| Compound | Symmetry | Case | Functional | Remark | Result |
|---|---|---|---|---|---|
| Hf$_3$Cu$_2$Ga$_4$ | C2/m | - | ML-r2SCAN | - | formation energy -0.48 eV/atom |
| HfSe$_2$ monolayer in contact with Tl(0001) | - | - | ML-r²SCAN+rVV10 with HSE06 band edges | this method failed a lab check | n-type Schottky barrier height 0.18 eV |
| Rb$_8$Ta$_6$O$_{19}$ | I4/m | - | ML-HSE06 | - | electronic part of the relative permittivity (ε$_{el}$) 2.73 |
| Sc$_2$InN$_3$ | C2/m | native N interstitial (N$_\text{i}$) | ML-HSE06 | further charges may be stable | (−/0) defect level above the top of the valence band 1.26 eV |
| Ca3ZnGa | Cmcm | - | ML-r2SCAN | - | formation energy -0.29 eV/atom |
| Mg(0001) on Sb2O3(100) (valentinite structure) | - | - | ML-r²SCAN+rVV10 | this method failed a lab check | work of separation 0.22 J/m^2 |
| Na2HfTeO6 | P-31c | - | ML-r2SCAN | - | shear modulus G 37.7 GPa |
| HfZrZn$_2$Te$_2$O$_{12}$ | P1 | - | ML-DD-r²SCANH with spin-orbit coupling | - | estimated band-gap energy 5.03 eV |
| Ge$_4$As$_2$Te$_7$(0001)/Ge(110) heterointerface | - | - | ML-r²SCAN+rVV10 with HSE06 band edges | - | valence-band edge of Ge$_4$As$_2$Te$_7$ above that of Ge -0.02 eV |
| BaNd$_2$PdO$_5$ | P6$_3$/m | - | ML-r2SCAN | - | effective mass (holes) 4.9 m₀ |
| Er$_2$HfS$_5$ | Pnma | native Hf interstitial (Hf$_\text{i}$), at the chemical potential limit most favorable to the defect | ML-r²SCAN with HSE06 band edges | further charges may be stable | E$_{form}$ (E$_F$ at midgap) 2.43 eV |
| FrKSnHgSb$_2$ | P2$_1$/c | Sb vacancy (Va$_\text{Sb}$) diffusion, path: the easiest | ML-r²SCAN on a learned potential's paths | - | migration energy 0.78 eV |
| MgS$_{0.375}$Se$_{0.625}$/In$_{0.375}$Ga$_{0.625}$As$_{0.25}$P$_{0.75}$ heterojunction, coherently strained to (001)-oriented GaSb | - | - | ML-HSE06 + SOC | this method failed a lab check | conduction-band edge of In$_{0.375}$Ga$_{0.625}$As$_{0.25}$P$_{0.75}$ above that of MgS$_{0.375}$Se$_{0.625}$ -0.87 eV |
| amorphous Hf87Nb13 oxide | - | - | ML-r²SCAN+rVV10 | a learned potential made the glass | ΔE$_f$ -3.61 eV/atom |
| glassy Zn$_{0.6}$Sn$_{0.26}$Ga$_{0.14}$O$_{1.33}$ | - | - | ML-r²SCAN+rVV10 | a learned potential made the glass | Young's modulus of elasticity 108 GPa |
| melt-quenched amorphous Ca$_{48}$Pd$_4$Sr$_{11}$Zr$_{37}$ | - | - | ML-r2SCAN | a learned potential made the glass | ΔE$_f$ 0.15 eV/atom |
| Ta$_2$N(0001)/GaAs(111)B | - | - | ML-r²SCAN+rVV10 with HSE06 band edges | this method failed a lab check | n-type Schottky barrier height 0.85 eV |
| rock-salt ThS | - | - | ML-r²SCAN+rVV10 | - | estimated band-gap energy 0.00 eV |
| Sr$_2$NiRh | Amm2 | neutral vacant Rh site (Va$_\text{Rh}$), Rh-rich conditions | ML-r2SCAN | - | energy of formation 0.83 eV |
| La$_6$IrO$_{12}$ | R$\bar{3}$ | (0001) facet, from the bulk band edges | ML-r2SCAN | - | ionization potential 5.35 eV |
| bilayer MnCuP2Se6 | - | - | ML-r²SCAN+rVV10 | this method failed a lab check | work of separation 0.274 J/m^2 |
| In0.1875Al0.5Ga0.3125Sb/GaSb on InAs(110) | - | - | ML-HSE06 + SOC | this method failed a lab check | conduction-band edge of GaSb above that of In$_{0.1875}$Al$_{0.5}$Ga$_{0.3125}$Sb -0.26 eV |
| Mg$_{36}$Hf$_4$TeN$_3$ | P$\bar{3}$m1 | (0001) facet | an ML model of the study of adsorption in HSE06 (starting from r²SCAN+rVV10's structures) | - | E$_{ad}$ of H using HSE06 -0.15 eV |
| triclinic C12H8AgN3O3S | P-1 | - | ML-r²SCAN+rVV10 | - | average electron effective mass 5.9 m₀ |